Calculated results with some random noise added

We ran approximate HSE06 on a single In atom replacing Hf adjacent to the Ta-on-Hf substitution in monoclinic HfO2 and found that its ε(-1/-2) − E_V is 5.26 eV.

We ran approximate HSE06 on Mg on Zn's site next to a vacancy of In in InGaZnO4 (P2/m) (an ordered alloy) (remark: Mg_Zn–v_In(-3) can rearrange into a lower defect; Mg_Zn–v_In can rearrange into a lower defect) and found that its binding energy associated with Mg_Zn(0) + v_In(-3) → Mg_Zn–v_In(-3) is -0.22 eV.